Surrogate-model predictions

When Sm (0001) on a CoSi₂ (111) substrate is calculated with ML-estimated r2SCAN+rVV10, the work of separation is 4 J m-2.